Output of a DFT surrogate for possibly hypothetical materials (not calculations)

Compound, Space group, System, Method, Surface energy [J/m²]
monoclinic CoOsSiP7, Pc, (010) slab, ML-DFT (r2SCAN), 1.45
La4Pd3Te8, P-4m2, (112) surface, ML-DFT (r2SCAN), 0.58
cubic ZrPdRh4, F-43m, (331) slab, ML-r²SCAN+rVV10, 2.59
monoclinic PbSiO3 (lead metasilicate), C2/c, (100) slab, ML-r²SCAN+U+rVV10, 0.59
CaLa2IrO6, P21/c, (001) surface, ML-r²SCAN+U+rVV10, 1.52
monoclinic La7Zn4AgIr6, Cm, (010) slab, ML-DFT-PBEsol, 1.09
cubic Sr3Sn5O12, Ia-3d, (110) slab, ML-DFT (r2SCAN), 0.56
hexagonal Ta4C2As, P63/mmc, (0001) slab, ML-DFT (r2SCAN), 1.66
triclinic Lu4Zn3Ga2P3Pt14, P1, (1-10) slab, ML-DFT (r2SCAN), 1.38
monoclinic CuHg2TlS4, Cm, (100) slab, ML-DFT (r2SCAN), 0.24
Ti5B6, Cmmm, (001) surface, ML-DFT (r2SCAN), 3.07
monoclinic BaV3O8, P21/m, (100) slab, ML-r²SCAN+U, 0.54
rhombohedral Li2SrMg2Ge2, R-3m, (0001) slab, ML-r²SCAN+rVV10, 0.79
orthorhombic LaSiCo2, Cmcm, (010) slab, ML-DFT (r2SCAN), 1.10
Ag2NbZn, Fm-3m, (100) surface, ML-DFT (r2SCAN), 1.43
Ti4Mn8V2SiGeAs, Pm, (10-1) surface, ML-DFT (r2SCAN), 1.88